These calculated values have been blurred a little, so none is exact.

For Zr diffusing interstitially in Ge (charge state +2, unpaired electrons: 2), approximate HSE06 hybrid DFT gives the migration barrier for 3D diffusion as 1.6 eV.
The entry for V(Zn)-Cu(Zn) in ZnO records the approximate HSE06 hybrid DFT (0/-) acceptor level below the conduction band as 2.22 eV.
For P-4m2 AlInP2(100) [zincblende (110)] on R-3m Ba3Nb2O8(01-15), the approximate r2SCAN+rVV10 with HSE06 band edges valence band offset (AlInP2 relative to Ba3Nb2O8) is 2.36 eV.
With approximate r2SCAN+rVV10 with HSE06 band edges, the conduction band offset (GeTe relative to NiO) for R3m GeTe(11-20) on Fm-3m NiO(100) is -2.2 eV.
Checked the approximate r2SCAN meta-GGA Gibbs free energy of grain boundary segregation for the Mo(Sn) alloy at 900 K and got about -1.1 eV.
We report the approximate r2SCAN with HSE06 band edges p-type barrier height for Pt2Ga3 on GaN(0001) (remark: this method failed its lab check) as about 2.36 eV.
System: Si(Zr)-Al(Zr) in baddeleyite (ZrO2); functional: approximate HSE06 hybrid DFT; association energy (neutral pair from neutral constituents, positive means attraction): 0.9 eV.
The approximate HSE06 hybrid DFT association energy (Zr(Hf)⁰ + H(i)⁻ ⇌ (Zr(Hf)-H(i))⁻, positive means attraction) for H(i)-Zr(Hf) in ferroelectric orthorhombic HfO2 is 0.1 eV.
